Estimated by a model fitted to DFT

Compound & Theory & Remark & Ideal work of separation [J m-2] \\
\hline
cubic NiMnSb(110)/cubic Rb₂TeCl₆(110) & ML-r2SCAN+rVV10 & this method failed a lab check: work of separation & 1.04 \\
TiSi₂(001) (Fddd)/body-centered cubic Li(100) & ML-r2SCAN+rVV10 & - & 1.6 \\
γ-Ni(111)/cubic Nb₃Ge(100) & ML-r2SCAN+rVV10 & - & 3.94 \\
monoclinic Ba₂ZnO₃(001)/cubic AlAs(100) & ML-r2SCAN+rVV10 & - & 1.48 \\
orthorhombic ZrGe₂(010)/cubic GaP(111)B & ML-r2SCAN+rVV10 & this method failed a lab check: work of separation & 1.9 \\
hexagonal Pm(0001)/orthorhombic LaGaO₃(001) & ML-r2SCAN+rVV10 & this method failed a lab check: work of separation & 2.12 \\
NaCl-type TbN(100)/hexagonal MnTe(0001) & ML-r2SCAN+rVV10 & - & 0.47 \\
Pm-3m TbHg(100) on Pm-3n Nb3Au(100) & ML-r2SCAN+rVV10 & - & 3.41 \\
tetragonal ZnSnAs₂(110)/cubic KZnF₃(110) & ML-r2SCAN+rVV10 & - & 0.72 \\
tetragonal FePt(001)/tetragonal AgIn₅Se₈(001) & ML-r2SCAN+rVV10 & this method failed a lab check: work of separation & 2.15 \\
P63/mmc Er(10-10) on P42/mnm TaO2(110) & ML-r2SCAN+rVV10 & - & 3.35 \\
α-Tl(101̄1)/rhombohedral ScAlCO(011̄2) & ML-r2SCAN+rVV10 & this method failed a lab check: work of separation & 0.7 \\
Cmcm CaAg(010) on Cmc21 Al4CO4(010) & ML-r2SCAN+rVV10 & this method failed a lab check: work of separation & 0.93 \\
cubic LaNi₂(110)/orthorhombic FeAl₆(100) & ML-r2SCAN+rVV10 & - & 3.1 \\
Ca(111) deposited on LiAlO₂(100) (γ-LiAlO2 structure) & ML-r2SCAN+rVV10 & this method failed a lab check: a work of adhesion's change between two substrates & 0.4 \\
Im-3m Fe(110) on Im-3m Na(111) & ML-r2SCAN+rVV10 & - & 1.58 \\
hexagonal C(0001)/orthorhombic IrSi(101) & ML-r2SCAN+rVV10 & - & 0.36 \\
hexagonal CdSe(0001)A/chalcopyrite-type CuPN₂(100) & ML-r2SCAN+rVV10 & - & 1.43 \\
cubic YP(100)/orthorhombic PtGe₂(010) & ML-r2SCAN+rVV10 & - & 1.34 \\
hexagonal Al₅C₃N(0001)/cubic SrCl₂(111) & ML-r2SCAN+rVV10 & - & 0.26 \\
Fm-3m Ag(111) on I4/mmm Sr2ZnN2(001) & ML-r2SCAN+rVV10 & this method failed a lab check: work of separation & 0.83 \\
Sn(100) deposited on CaCO₃(101̄4) (calcite structure) & ML-r2SCAN+rVV10 & this method failed a lab check: a work of adhesion's change between two substrates & 0.35 \\
D0a Cu₃Al(100)/orthorhombic Ir₂Si(010) & ML-r2SCAN+rVV10 & - & 3.86 \\
P63/mmc PtSn(10-10) on Fm-3m Li2S(111) & ML-r2SCAN+rVV10 & this method failed a lab check: work of separation & 0.49 \\
cubic LaSe(100)/TaN(101̄1) (P6̄m2) & ML-r2SCAN+rVV10 & - & 1.94 \\
Ni(001) deposited on MgWO₄(1̄11) (wolframite structure) & ML-r2SCAN+rVV10 & this method failed a lab check: a work of adhesion's change between two substrates & 1.34 \\
P63/mcm Nb5N6(0001) on Fm-3m LaH2(111) & ML-r2SCAN+rVV10 & - & 1.4 \\
Cu3Au-type HfIr₃(111)/cubic ZrIr₃(100) & ML-r2SCAN+rVV10 & - & 5.27 \\
P6/mmm YCu5(10-10) on P63/mmc AlTi4N3(0001) & ML-r2SCAN+rVV10 & - & 3.64 \\
R-3c AlF3(0001) on R-3m KLaTe2(01-12) & ML-r2SCAN+rVV10 & - & 1.04 \\
TiSi₂(010) (Cmcm)/orthorhombic Ca₂Ge(001) & ML-r2SCAN+rVV10 & this method failed a lab check: work of separation & 1.6 \\
Zn(0001) deposited on NbC(110) (rock salt structure) & ML-r2SCAN+rVV10 & this method has passed no lab check, and failed one on pairs that react & 2.6 \\